These calculated values have been blurred a little, so none is exact.

This section concerns PtTe2 on PtS2 (remark: this method failed a lab check: barrier for holes), whose hole barrier from the lower sheet into the upper in approximate r2SCAN+rVV10 with HSE06 band edges is -1.97 eV.
Entry for ZrSeS on PdSe2 (remark: this method failed a lab check: barrier for holes): approximate r2SCAN+rVV10 with HSE06 band edges hole barrier from the lower sheet into the upper = about 0.0 eV.
The approximate r2SCAN+rVV10 with HSE06 band edges value of the hole barrier from the lower sheet into the upper for a GaS/phosphorene heterobilayer (remark: this method failed a lab check: barrier for holes) is 1.30 eV.
Density functional theory with approximate r2SCAN+rVV10 with HSE06 band edges puts the hole barrier from the lower sheet into the upper for WSi2N4 on phosphorene (remark: this method failed a lab check: barrier for holes) at 0.4 eV.
